Surrogate-model predictions

beta-Si3N4 in P63/m, Br on N's site next to Re on Si's site by ML-predicted HSE06 -> reaction energy gain for Br_N(0) + Re_Si(0) → Br_N–Re_Si(0) 1.64 eV